Neural-network predictions for known or invented materials:

With ML-r²SCAN, we obtain for Y6InSe5 in C2/m an interband imaginary permittivity ε″ at 0.75 eV of 13.2.